Machine-learning estimates for possibly hypothetical materials

monoclinic Sr4CaDy2Cu6B3O16 (P2_1/c) by ML-r2SCAN => electron effective mass 1.56 m_e
orthorhombic Cd(NH2)Br (P2_12_12_1) by ML-r²SCAN+rVV10 => electron effective mass 0.34 m_e
HfMnTlBiO6 (I23) by ML-r²SCAN+U => electron effective mass 0.59 m_e
Ba3Sc2Ti2Nb2O15 (P-3m1) by ML-r2SCAN => electron effective mass 1.17 m_e
rhombohedral YInTe2 (R-3m) by ML-r²SCAN+rVV10, without spin-orbit coupling, over all directions => electron effective mass 0.56 m_e
tetragonal LiLaPH (P4/nmm) by ML-r2SCAN => electron effective mass 0.33 m_e
triclinic C13H14Si2O (P-1) by ML-r²SCAN+rVV10 => electron effective mass 5.5 m_e
triclinic C12H6N4O2S (P-1) by ML-r²SCAN+rVV10 => electron effective mass 5.6 m_e
triclinic C14H12ClLi3OS (P-1) by ML-r²SCAN+rVV10 => electron effective mass 5.5 m_e
cubic Rb2LiMoF6 (Fm-3m) by ML-r²SCAN+U => electron effective mass 5.4 m_e
triclinic PdC4Br2N2Cl2F14 (P-1) by ML-r²SCAN+rVV10 => electron effective mass 14.7 m_e
rhombohedral Sr3ScTiO6 (R-3c) by ML-r²SCAN+U => electron effective mass 3.2 m_e